compound; symmetry; case; method; remark; result
Pmmn RuB2(110) on Pbcm CaNb2O4(010); -; -; ML-r2SCAN+rVV10 with HSE06 band edges; this method failed a lab check; electron barrier 2.05 eV
Bi4Cu3La3; I-43d; temperature: 300; ML-r2SCAN+rVV10; -; mean lattice thermal conductivity with one isotope of each element at 300 K by the Boltzmann equation in r2SCAN 2.63 W/(m K)
Ir9Mg2Nd; P4/mmm; neutral magnesium vacancy defect (v_Mg), μ_Mg at the Mg-rich limit; ML-DFT (r2SCAN); -; formation energy 2.54 eV
In2O3(110) (bixbyite structure) covered by Ba(110); -; -; ML-r2SCAN+rVV10 with HSE06 band edges; -; electron barrier -0.66 eV